{"formula": "TiAl(001) deposited on SnO2(100)", "xc": "ML-r2SCAN+rVV10", "shortest nearest-neighbor distance across the interface [Å]": 1.9}
{"formula": "KCaF5", "sg": "Fd-3m, #227", "xc": "ML-r2SCAN+U shifted to the HSE06 gap", "estimated optical absorption onset relative to Eg [eV]": 0.05}
{"formula": "Mo2O3(PO4)2", "sg": "Pc, #7", "xc": "ML-r2SCAN+U and HSE06", "maximum longitudinal piezoelectric coefficient d33* [pC/N]": 7}
{"formula": "SrMgAl3", "sg": "I-4m2, #119", "xc": "ML-r2SCAN", "solar energy absorption of an opaque layer [%]": 42}